| crystal | space group | case | theory | remark | result |
|---|---|---|---|---|---|
| amorphous lanthanum titanium silicon oxide (Ti/(La+Ti+Si) = 0.33, Si/(La+Ti+Si) = 0.19) | - | - | ML-r²SCAN+rVV10 | a learned potential made the glass | density 4.98 g/cm³ |
| Sr2Ca3Mg4Au3 intermetallic | Imm2, orthorhombic | (001) surface plane | ML-r2SCAN | - | work function 2.68 eV |
| PdSi8Sn2 | C2/m | - | ML-r2SCAN | - | predicted band gap 0.00 eV |
| PdSi on AlGaN2(000-1) | - | - | ML-r²SCAN with HSE06 band edges | this method failed a lab check | electron barrier 1.86 eV |
| BaMgGeAl | R3m | - | ML-r2SCAN | - | predicted band gap 0.00 eV |
| strontium nitride fluoride | Fd-3m, cubic | F interstitial (F_i) | ML-r²SCAN with HSE06 band edges | further charges may be stable | transition level above valence band (0/-1) 0.69 eV |
| KSmGaH7 | P2/c | - | ML-r2SCAN | 4f levels left out | predicted band gap 2.92 eV |
| amorphous Sb35Ge13Te52 | - | - | ML-r²SCAN+rVV10 | a learned potential made the glass | Young's modulus 22.5 GPa |